Estimated by a model fitted to DFT

NaMgAs(101) [P4/nmm] covered by NiGe(001) [Pnma] | ML-estimated r2SCAN+rVV10 (remark: this method failed a lab check: work of separation) | work of separation: 1 J/m²
Pt2Si3(10-10) [P63/mmc] covered by NbGa3(001) [I4/mmm] | ML-estimated r2SCAN+rVV10 | work of separation: 2.4 J/m²
R3c Ag3AsS3(11-20) on R3m KBrO3(11-20) | ML-estimated r2SCAN+rVV10 | work of separation: 0.5 J/m²
Pnma FeB(210) on Pnma Sb2Se3(100) | ML-estimated r2SCAN+rVV10 (remark: this method failed a lab check: work of separation) | work of separation: 1.1 J/m²
Pm-3m SrTl(111) on P21/c MoO2(010) | ML-estimated r2SCAN+rVV10 | work of separation: 1.9 J/m²
MgGeN2(010) [Pna21] covered by SrCaGe(001) [Pnma] | ML-estimated r2SCAN+rVV10 | work of separation: 1.4 J/m²
AgMg(110)/rock salt-type HfN(001) | ML-estimated r2SCAN+rVV10 (remark: this method has passed no lab check, and failed one on pairs that react) | work of separation: 1.8 J/m²
LaInO3(001) [Pnma] covered by LiI(110) [Fm-3m] | ML-estimated r2SCAN+rVV10 | work of separation: 1.2 J/m²
P-3m1 Ba3MgNb2O9(11-20) on Pbam Pb3O4(100) | ML-estimated r2SCAN+rVV10 | work of separation: 1.5 J/m²
Mo3Ge(110) [Pm-3n] covered by CoB(001) [Pnma] | ML-estimated r2SCAN+rVV10 | work of separation: 4.8 J/m²
ScTaO4(110) [P2/c] covered by RbI(100) [Fm-3m] | ML-estimated r2SCAN+rVV10 | work of separation: 0.3 J/m²
BN(0001) [P63/mmc] covered by MgAg(110) [Pm-3m] | ML-estimated r2SCAN+rVV10 (remark: this method failed a lab check: work of separation) | work of separation: 0.3 J/m²
LaAsTe(001) [Pnma] covered by Ac(110) [Fm-3m] | ML-estimated r2SCAN+rVV10 (remark: this method failed a lab check: work of separation) | work of separation: 1.5 J/m²
Im-3m Cs(111) on Fm-3m Au(110) | ML-estimated r2SCAN+rVV10 | work of separation: 1.3 J/m²
VH2(111) [Fm-3m] covered by YPt3(111) [Pm-3m] | ML-estimated r2SCAN+rVV10 | work of separation: 2.9 J/m²
KAuO2(011) [Pmmm] covered by CaCN2(01-12) [R-3m] | ML-estimated r2SCAN+rVV10 | work of separation: 0.5 J/m²